Estimates, from a fitted model

Columns: ML-estimated highest Raman-active frequency [cm-1]; ML-estimated nanoindentation hardness [GPa]; ML-estimated formation energy [eV/atom]; ML-estimated incompressibility [GPa]
Li₂Co(MoO₄)₂, 915, 4.58, -2.04, 73
Sn₂SeCl₂, 227, 0.53, -0.83, 28.6
Rb2Ca2Se3O12, 962, 2.33, -1.79, 32.9
ZnSn₂Bi₂O₈, 741, 6.3, -1.64, 111
CrGeFe, 292, 5.2, -0.13, 138
Ba₄RhTaO₈, 696, 7.1, -2.86, 108
Cs₂Ni₄Se₄S, 349, 2.06, -0.71, 24.7
Ba2NaClO6, 843, 3.59, -1.80, 72
Rb₆LaTaO₇, 653, 2.29, -2.37, 45.9
Ca₂PbOsO₆, 747, 6.6, -2.09, 111
Ge₂OF₆, 929, 3.34, -2.48, 24.7
Dy₃PO₃N₂, 942, 10.6, -2.79, 148
hexagonal Co₅Si₃ (P6₃/mcm, hexagonal), 441, 10.9, -0.45, 208
MgZr2MnO6, 712, 8.8, -3.30, 163
Ba₂F₈Zr, 559, 2.35, -4.17, 53
Ir1.8Co1.2Si, 387, 10.6, -0.42, 291